{"compound": "Cs2Ba2SnI10", "space_group": "R3m", "method": "ML-r²SCAN+rVV10", "widest phonon gap [cm-1]": 17}
{"compound": "Ra3FeSbO7", "space_group": "I4mm", "method": "ML-r²SCAN+U", "widest phonon gap [cm-1]": 20}
{"compound": "rhombohedral KLuS2 (potassium lutetium sulfide)", "space_group": "R-3m, No. 166", "method": "ML-r²SCAN+rVV10", "widest phonon gap [cm-1]": 17}
{"compound": "monoclinic As3NiSc3", "space_group": "C2/m, No. 12", "method": "ML-DFT (r2SCAN)", "widest phonon gap [cm-1]": 1}
{"compound": "orthorhombic AsCa5MgP2Sb", "space_group": "Pcca, No. 54", "method": "ML-r²SCAN+rVV10", "widest phonon gap [cm-1]": 3}
{"compound": "monoclinic Ba3F2N2Sr", "space_group": "Cm, No. 8", "method": "ML-DFT (r2SCAN)", "widest phonon gap [cm-1]": 1}
{"compound": "ZnNiZrO4", "space_group": "P4122", "method": "ML-r²SCAN+U", "widest phonon gap [cm-1]": 19}
{"compound": "monoclinic K2LuO16ScTe4", "space_group": "C2/m, No. 12", "method": "ML-DFT (r2SCAN)", "widest phonon gap [cm-1]": 33}
{"compound": "Sc4Se5O", "space_group": "C2/m", "method": "ML-DFT (r2SCAN)", "widest phonon gap [cm-1]": 35}
{"compound": "ZnP2O6", "space_group": "C2/c", "method": "ML-r²SCAN+U", "widest phonon gap [cm-1]": 91}
{"compound": "ScTa2N", "space_group": "P4/nmm", "method": "ML-DFT (r2SCAN)", "widest phonon gap [cm-1]": 146}
{"compound": "cubic ErBi (erbium monobismuthide)", "space_group": "Fm-3m, No. 225", "method": "ML-r²SCAN+rVV10", "widest phonon gap [cm-1]": 3}
{"compound": "hexagonal AsNaSr", "space_group": "P-62m, No. 189", "method": "ML-r²SCAN+rVV10", "widest phonon gap [cm-1]": 0}
{"compound": "triclinic Ca2V2O7 (calcium pyrovanadate)", "space_group": "P-1, No. 2", "method": "ML-DFT (r2SCAN)", "widest phonon gap [cm-1]": 134}
{"compound": "tetragonal AgBiTe2 (silver bismuth ditelluride)", "space_group": "I-42d, No. 122", "method": "ML-r²SCAN+rVV10", "widest phonon gap [cm-1]": 10}
{"compound": "triclinic GeNa12Se2Te12Zr3", "space_group": "P-1, No. 2", "method": "ML-r²SCAN+rVV10", "widest phonon gap [cm-1]": 18}
{"compound": "rhombohedral BGdO6Zn3", "space_group": "R3m, No. 160", "method": "ML-DFT (r2SCAN)", "widest phonon gap [cm-1]": 156}
{"compound": "orthorhombic Ni2Se4Si", "space_group": "Pnma, No. 62", "method": "ML-DFT (r2SCAN)", "widest phonon gap [cm-1]": 143}
{"compound": "rhombohedral ZrNCl (zirconium chloronitride)", "space_group": "R-3m, No. 166", "method": "ML-r²SCAN+rVV10", "widest phonon gap [cm-1]": 78}
{"compound": "monoclinic LaLu3O3", "space_group": "C2/m, No. 12", "method": "ML-DFT (r2SCAN)", "widest phonon gap [cm-1]": 52}
{"compound": "Ba3AgPtO6", "space_group": "R-3c", "method": "ML-DFT (r2SCAN)", "widest phonon gap [cm-1]": 49}
{"compound": "LaPrV2O8", "space_group": "I41md", "method": "ML-DFT (r2SCAN)", "widest phonon gap [cm-1]": 255}
{"compound": "WNiF6", "space_group": "R-3", "method": "ML-r²SCAN+U", "widest phonon gap [cm-1]": 72}
{"compound": "triclinic Fe3O7Os", "space_group": "P-1, No. 2", "method": "ML-r²SCAN+U", "widest phonon gap [cm-1]": 9}
{"compound": "orthorhombic Cd2Cu3Ge3N2", "space_group": "Pmm2, No. 25", "method": "ML-DFT (r2SCAN)", "widest phonon gap [cm-1]": 159}
{"compound": "monoclinic KC2O3N2H3", "space_group": "P2_1/m, No. 11", "method": "ML-DFT (r2SCAN)", "widest phonon gap [cm-1]": 1382}
{"compound": "ScPt2B2W", "space_group": "I4/mmm", "method": "ML-DFT (r2SCAN)", "widest phonon gap [cm-1]": 189}
{"compound": "triclinic PrSb3Se6", "space_group": "P1, No. 1", "method": "ML-r²SCAN+rVV10", "widest phonon gap [cm-1]": 4}
{"compound": "triclinic Ba2Ga2P4Sr", "space_group": "P1, No. 1", "method": "ML-r²SCAN+rVV10", "widest phonon gap [cm-1]": 19}
{"compound": "tetragonal Cr5GeY2", "space_group": "I4/mcm, No. 140", "method": "ML-DFT (r2SCAN)", "widest phonon gap [cm-1]": 2}
{"compound": "monoclinic F6MnTl2", "space_group": "C2/c, No. 15", "method": "ML-r²SCAN+U", "widest phonon gap [cm-1]": 47}
{"compound": "monoclinic As2MgO6", "space_group": "C2/c, No. 15", "method": "ML-r²SCAN+U", "widest phonon gap [cm-1]": 118}